Estimates for ideal, clean interfaces

According to ML-estimated r²SCAN+rVV10, PdTe (10-10)/Nb2GaC (0001) has a work of separation of 3.27 J/m2. According to ML-estimated r²SCAN+rVV10, Cu (100)/BPO4 (100) (remark: this method failed a lab check: work of separation) has a work of separation of 0.47 J/m2. According to ML-estimated r²SCAN+rVV10, Sc2Si2O7 (110) with a Mg (0001) overlayer (remark: this method failed a lab check: a work of adhesion's change between two substrates) has a work of separation of 0.64 J/m2. According to ML-estimated r²SCAN+rVV10, LaMg2 (100)/Ru (10-10) has a work of separation of 3.54 J/m2. According to ML-estimated r²SCAN+rVV10, Ta-terminated TaB2 (0001) with a Pt (111) overlayer (remark: this method has passed no lab check, and failed one on pairs that react) has a work of separation of 6.02 J/m2. At the ML-estimated r²SCAN+rVV10 level, Al (100)/K2PtCl6 (100) (remark: this method failed a lab check: work of separation) shows a work of separation of 0.28 J/m2. According to ML-estimated r²SCAN+rVV10, Fm-3m Pt(110) on P2/c GdTaO4(001) (remark: this method failed a lab check: work of separation) has a work of separation of 1.51 J/m2. At the ML-estimated r²SCAN+rVV10 level, Hf (0001)/NdB6 (111) shows a work of separation of 3.18 J/m2.